Surrogate-model predictions for real and hypothetical materials (not calculations)

Al2ZrRh2Ag (P4/mmm) / ML-r²SCAN / electron-phonon resistivity at 300 K 17.8 μΩ·cm